Neural-network predictions for real and hypothetical materials:

Task: estimate the ML-r2SCAN meta-GGA result for MgHfS3 in R-3.
Answer: predicted direct band gap 2.5 eV

Q: What does ML-r2SCAN meta-GGA give for SnMg3PtPd3 in Cmme?
A: The imaginary dielectric function ε2 (interband only) at 3 eV is 8.